Machine-learned estimates follow: all values approximate what the named method would give, and none is a calculation or measurement. Some random noise has been added.

The work of separation that ML-estimated r2SCAN+rVV10 assigns to Al-ended 211 MAX-type Nb2AlC(0001) covered first with 8.0 atoms of Si per square nanometre and then with Au(001) (remark: this method has passed no lab check, and failed one on pairs that react) is about 2.6 J/m².
The ML-estimated r2SCAN data give the interfacial segregation energy (energy at the preferred interface site, taking the semiconductor interior as zero) for Fe at an interstitial site at the buried interface of ScSi-covered Si(111) (remark: an idealized interface) as -1.77 eV.
Within ML-estimated r2SCAN, the relaxed separation energy per unit area for the TiN(001)/BaO-ended cubic perovskite-type BaTiO3(001) interface with 8.8 H atoms per square nanometre (remark: not checked against measurements) comes to about 0.4 J/m2.
The ML-estimated r2SCAN+rVV10 result for the impurity-modified work of separation of the Cu(111)/B-ended ZrB2(0001) (aluminium diboride structure) interface with 1.2e15 Ti atoms per square centimetre (remark: this method has passed no lab check, and failed one on pairs that react) is 4.64 J/m².
Modelling Te on the O sublattice directly beside a single Mo interstitial in Sc2O3 (Ia-3) with ML-estimated HSE06, one finds that the complex binding energy (sum of the two neutral formation energies minus that of the neutral pair) is about -0.03 eV.
This section concerns the Cu(001)/VN(110) (rock salt structure) stack with 4.9 C atoms per square nanometre between the layers (remark: this method has passed no lab check, and failed one on pairs that react), whose relaxed work of separation (impurity left on the energetically preferred surface) in ML-estimated r2SCAN+rVV10 is 2.67 J/m2.
Within the ML-estimated r2SCAN approximation, the interface segregation energy (referenced to the dopant inside the semiconductor, negative if the best interface site attracts it) for an extra Zn atom between lattice sites sitting between the ZrMo2 (relaxed from COD 1522745) film and the SiGe(110) surface (remark: an idealized interface) takes the value -3.3 eV.
For Ag(111) on Fe2P-type Pd2Si(10-11) with 2.3e14 atoms/cm² of Zr where the two meet (remark: this method has passed no lab check, and failed one on pairs that react), we find the ML-estimated r2SCAN+rVV10 interfacial work of separation (both surfaces relaxed, impurity retained by the one that binds it more strongly) to be 2.35 J/m².
If you need the dopant segregation energy for an interface between Ru2Si (Co2Si type) and SiGe(001) containing one Mo atom in an interstitial position (remark: an idealized interface), ML-estimated r2SCAN gives about -1.7 eV.
The short answer is that the ML-estimated HSE06 defect binding energy (pair and separate parts all uncharged, positive means bound) for N at an interstitial site immediately neighbouring Mn on the Ge sublattice in SiGe, ordered as zinc blende (the real alloy is random) is about 2.10 eV.
If you need the relaxed separation work (lower of the values for leaving the impurity on the film or on the substrate) for Fe(110) bonded to HfC(001) (rock salt structure) with 6.7e14 Si atoms per square centimetre in between (remark: this method has passed no lab check, and failed one on pairs that react), ML-estimated r2SCAN+rVV10 gives 2.66 J/m2.
ML-estimated HSE06 | a defect pair in polar orthorhombic HfO2 with N substituting for O next to the As_O substitutional defect | neutral-pair binding energy (positive when the pair is more stable than its separate neutral parts) | about 1.41 eV
The ML-estimated HSE06 result for the pairwise binding energy of the 1NN complex of a single Nb interstitial with Sn occupying one Zn site in wurtzite ZnO (remark: all defects neutral) is -0.1 eV.
Estimated relaxed film-substrate work of separation for C54-type TiSi2(111) coated with CuAu(101), with C at 0.20 monolayer coverage at the boundary (remark: this method has passed no lab check, and failed one on pairs that react) (ML-estimated r2SCAN+rVV10): 2.2 J/m².
Property: impurity-modified work of separation; system: the Cd(0001)/M′-fergusonite-type YTaO4(-111) stack with Cl at 13.0 atoms per nm² between the layers (remark: this method failed a lab check: a work of adhesion's change between two substrates); ML-estimated r2SCAN+rVV10 value: about 0.40 J/m2.
